Zn–Sn–In–O glass (34.6 at.% Zn, 6.8 at.% Sn, 4.1 at.% In and 54.4 at.% O) by ML-r²SCAN+rVV10 (remark: a learned potential made the glass) -> ρ 6.0 g/cm3